Machine-learning estimates, not calculations

LaMg2 (100) (Fd-3m)/PtGeSe (100) (Pca2_1) interface by ML-predicted r2SCAN+rVV10 (remark: this method failed a lab check: work of separation) → W_sep 2.44 J m-2
Im-3m Mo(111) on P63/mcm Hf5Ge3(10-11) by ML-predicted r2SCAN+rVV10 → W_sep 4.1 J m-2